## ScZn11 (P4/mmm)
ML-r2SCAN results
cohesive energy: 1.82 eV/atom

## CaAl35ON35 (P3m1)
ML-r2SCAN results
cohesive energy: 5.75 eV/atom

## HoCu2Si2 (I4/mmm)
ML-r2SCAN results
cohesive energy: 4.91 eV/atom

## ZrCo6Ca4 (P-6m2)
ML-r2SCAN results
cohesive energy: 3.82 eV/atom